# Approximate values from a learned model for materials that may not exist (not first-principles results)

NaYS<sub>2</sub> (0001) [R-3m] grown on Cu<sub>2</sub>HgSiTe<sub>4</sub> (001) [I-42m] was studied in ML-r2SCAN+rVV10 with HSE06 band edges, where its valence band offset ΔE<sub>v</sub> (positive if lower in the substrate) equals -1.06 eV.

MnTe (10-12) [P6<sub>3</sub>/mmc] grown on ZrSe<sub>2</sub> (0001) [P-3m1] was studied in ML-r2SCAN+rVV10 with HSE06 band edges, where its valence band offset ΔE<sub>v</sub> (positive if lower in the substrate) equals 0.57 eV.

Within ML-r2SCAN+rVV10 with HSE06 band edges, Ag<sub>2</sub>BaGeS<sub>4</sub> (100) [I-42m] grown on ZnS (110) [F-43m] is found to have a valence band offset ΔE<sub>v</sub> (positive if lower in the substrate) of 1.15 eV.

P-31m SrSb2O6(11-20) on Pnma GeSe(100) was studied in ML-r2SCAN+rVV10 with HSE06 band edges, where its valence band offset ΔE<sub>v</sub> (positive if lower in the substrate) equals -3.54 eV.

Ga<sub>2</sub>O<sub>3</sub> (100) [C2/m] grown on Ba<sub>3</sub>As<sub>2</sub>O<sub>8</sub> (01-15) [R-3m] was studied in ML-r2SCAN+rVV10 with HSE06 band edges, where its valence band offset ΔE<sub>v</sub> (positive if lower in the substrate) equals 0.35 eV.

Within ML-r2SCAN+rVV10 with HSE06 band edges, Fm-3m NaI(110) on Pnma Ca2Si(100) is found to have a valence band offset ΔE<sub>v</sub> (positive if lower in the substrate) of -3.34 eV.

Within ML-r2SCAN+rVV10 with HSE06 band edges, InSbS<sub>3</sub> (001) [Pnma] grown on InS (101) [Pnnm] is found to have a valence band offset ΔE<sub>v</sub> (positive if lower in the substrate) of -0.98 eV.

Within ML-r2SCAN+rVV10 with HSE06 band edges, P-3m1 MgCl2(0001) on Pnma ScAlO3(001) is found to have a valence band offset ΔE<sub>v</sub> (positive if lower in the substrate) of -1.85 eV.

Within ML-r2SCAN+rVV10 with HSE06 band edges, CsPbBr<sub>3</sub> (100) [Pm-3m] grown on B<sub>6</sub>O (01-12) [R-3m] is found to have a valence band offset ΔE<sub>v</sub> (positive if lower in the substrate) of 0.88 eV.

ScVO<sub>4</sub> (100) [I4<sub>1</sub>/amd] grown on CuAlTe<sub>2</sub> (110) [I-42d] was studied in ML-r2SCAN+rVV10 with HSE06 band edges, where its valence band offset ΔE<sub>v</sub> (positive if lower in the substrate) equals -3.61 eV.

SrF<sub>2</sub> (111) [Fm-3m] grown on SnS (100) [Pnma] was studied in ML-r2SCAN+rVV10 with HSE06 band edges, where its valence band offset ΔE<sub>v</sub> (positive if lower in the substrate) equals -4.93 eV.

ThOS (001) [P4/nmm] grown on ScNiSb (100) [F-43m] was studied in ML-r2SCAN+rVV10 with HSE06 band edges, where its valence band offset ΔE<sub>v</sub> (positive if lower in the substrate) equals -2.09 eV.